# Output of a DFT surrogate for possibly hypothetical materials (not simulated directly)

Compound & Symmetry & Method & Spin-orbit-induced spin splitting in the conduction band [meV] \\
\hline
GeOSe & C2, no. 5 & ML-r2SCAN + spin-orbit coupling & 6.1 \\
AlHg$_{2}$RbS$_{4}$ & I$\bar{4}$, no. 82 & ML-r2SCAN + spin-orbit coupling & 0.0 \\
Cs7Cu3O8 & Immm & ML-r2SCAN + spin-orbit coupling & 0.0 \\
SnBaO$_{2}$ & Pnma, no. 62 & ML-r2SCAN + spin-orbit coupling & 0.0 \\